Properties predicted by machine learning for materials that may not exist (not first-principles results):

LaTiSbO6 (C2/c) by ML-HSE06 => ion-clamped dielectric constant 3.94
B$_2$Ra$_3$S$_6$ (C2/c) by ML-r2SCAN and r2SCAN+rVV10 => ion-clamped dielectric constant 4.28
AgBe2InTe4 (I-4) by ML-r2SCAN and r2SCAN+rVV10 => ion-clamped dielectric constant 8.3
SrSO3 (P21/m) by ML-HSE06 => ion-clamped dielectric constant 2.90
Br$_7$Cs$_3$Sr$_2$ (I4/mmm) by ML-HSE06 => ion-clamped dielectric constant 2.65
Nb$_4$O$_{16}$RuSr$_2$Ti (C2/m) by ML-r2SCAN => ion-clamped dielectric constant 5.45
CaO$_3$Zn$_2$ (Imm2) by ML-r2SCAN => ion-clamped dielectric constant 3.81
Ca8H2As4O (I4/mmm) by ML-r2SCANh => ion-clamped dielectric constant 6.74
CaMnO$_7$Sb (P$\bar{3}$) by ML-HSE06, on the structure from r2SCAN+U => ion-clamped dielectric constant 4.10
Hf$_3$N$_2$O$_3$ (Cmc2$_1$) by ML-r2SCAN => ion-clamped dielectric constant 5.08
IrO$_6$PdY (C2/m) by ML-r2SCAN and HSE06 => ion-clamped dielectric constant 7.33
Se$_6$Si$_5$ (Cmce) by ML-HSE06 => ion-clamped dielectric constant 6.37